Crystal, Functional, Remark, Ideal work of separation (W_sep) [J m-2]
Li2O (111)/SrPd5 (0001), ML-r2SCAN+rVV10, this method failed a lab check, 1.12
K (100)/In4Se3 (100), ML-r2SCAN+rVV10, this method failed a lab check, 0.93
GaSb (100)/Ca4Bi2O (001), ML-r2SCAN+rVV10, this method failed a lab check, 0.75
FeS2 (100)/SiC (110) [F-43m], ML-r2SCAN+rVV10, this method failed a lab check, 2.27
Nb (110)/MgF2 (100), ML-r2SCAN+rVV10, this method failed a lab check, 0.79
"V5Si3 (100)/MoSi2 (110), coincidence cell 4", ML-r2SCAN+rVV10, this method failed a lab check, 4.27
LiPd (10-11)/InF3 (01-12), ML-r2SCAN+rVV10, this method failed a lab check, 2.10
Y2C (0001)/TeO2 (101), ML-r2SCAN+rVV10, this method failed a lab check, 5.01